Machine-learning estimates, not calculations

[ML-predicted r2SCAN+rVV10] I4/mcm Ta2Si(211) on Fm-3m NaI(100) (remark: this method failed a lab check: work of separation): work of separation = 0.58 J/m2